Approximate values: calculated results with some random noise added.

In this work, the migration barrier (in all three dimensions) for H interstitial migration in zinc-blende ZnTe (singly negative) at the approximate DFT-r2SCAN level is 1.15 eV.
This section concerns migration of the Mg_Rh–V_Rh pair in fcc Rh, whose activation energy of diffusion in approximate DFT-r2SCAN is about 3.82 eV.
We report the approximate DFT-HSE06 metastable transition level below conduction band (-1/-2) for Cu on Ga's site next to a vacancy of As in zinc-blende GaAs (F-43m) as about -0.32 eV.
We consider a Σ = 5 (310) boundary in iridium containing phosphorus in interstitial void 1, for which the approximate DFT-r2SCAN segregation energy per defect is -2.26 eV.
